Estimates, from a fitted model

compound | ML-estimated E_g [eV]
Zn0.02Cd0.98S = 2.45
CuFe0.94Mn0.06O2 = 1.28
Ge0.25Sn0.75Se = 0.91
Rb3YRe2Te9 = 0.43
KLuO2 = 5.97
NaMgB3H12 = 7.53
BaMnTeCl = 1.88
RbLu7Se11 = 1.82
PrTl3Te5S6 = 1.27
LaVSe2O8 = 2.79
Ga1.7Cu0.1S2.9 = 2.66
Ca0.98La0.02SiO3 (Pnma) = 7.49
Ba2SrS3 = 3.86
Ba1.94Eu0.06NiO3 (Immm) = 1.67
Ba0.3Ca0.7Se = 3.65
Cs2ZrAg2Se4 = 2.39
Sr2Hf2MnO7 = 3.65
BaSn0.87Fe0.13O3 = 2.81
PbS3Tl4 = 0.85
Ag3Ge7Ga3Se20 = 2.15
Ce0.12Nd1.88Te3 = 0.92
Rb2AgAsS3.84Se0.16 = 2.08
K2Dy2.4La1.6Cu4S9 = 1.98
Sr2PtZrO6 (Fm-3m) = 2.49